Machine-learning estimates, not calculations

ML-estimated r2SCAN+rVV10 gives hexagonal Dy(10-11)/cubic YH2(111) a work of separation of 1.8 J m-2.
ML-estimated r2SCAN+rVV10 predicts that Pm-3m TmAu(100) on Fm-3m TaN(100) has a work of separation of 2.6 J m-2.
ML-estimated r2SCAN+rVV10 gives orthorhombic Y4C5(010)/monoclinic Sr2Ru3O10(100) a work of separation of 3.9 J m-2.
ML-estimated r2SCAN+rVV10 gives tetragonal TiAl3(001)/cubic Rh(110) a work of separation of 5.2 J m-2.
ML-estimated r2SCAN+rVV10 gives tetragonal TaAs(101)/hexagonal Hf5Ge3(10-11) a work of separation of 3 J m-2.
ML-estimated r2SCAN+rVV10 predicts that Pm-3m Ti3AlN(110) on I4/mmm In(110) has a work of separation of 2.9 J m-2.
ML-estimated r2SCAN+rVV10 predicts that AgMg(110)/Ti-terminated Mn5Si3-type Ti5Si3(10−11) (remark: this method has passed no lab check, and failed one on pairs that react) has a work of separation of 2.3 J m-2.
ML-estimated r2SCAN+rVV10 predicts that P63/mmc Co(0001) on Pm-3m PrCd(111) has a work of separation of 2.9 J m-2.
ML-estimated r2SCAN+rVV10 gives orthorhombic Ru5Si3(010)/hexagonal Ti2AlN(0001) a work of separation of 5.4 J m-2.
ML-estimated r2SCAN+rVV10 gives Pm-3m FeNi3(100) on Pm-3m YPt3(110) a work of separation of 4.2 J m-2.
ML-estimated r2SCAN+rVV10 gives tetragonal SrMoO4(001)/tetragonal Ca4Sb2O(001) a work of separation of 0.5 J m-2.
ML-estimated r2SCAN+rVV10 gives monoclinic NbAs2(001)/tetragonal NbAs(001) a work of separation of 4 J m-2.
ML-estimated r2SCAN+rVV10 predicts that Ir(001) on TaN-ended TaN(0001) (ε-TaN structure) (remark: this method has passed no lab check, and failed one on pairs that react) has a work of separation of 3.2 J m-2.
ML-estimated r2SCAN+rVV10 predicts that tetragonal SrNb4O6(001)/cubic InSb(100) (remark: this method failed a lab check: work of separation) has a work of separation of 0.9 J m-2.
ML-estimated r2SCAN+rVV10 predicts that TiN(001) on HfN(110) (rock salt structure) (remark: this method has passed no lab check, and failed one on pairs that react) has a work of separation of 2.4 J m-2.
ML-estimated r2SCAN+rVV10 predicts that Pna21 BeSiN2(100) on Cmc21 Si2N2O(100) has a work of separation of 3.9 J m-2.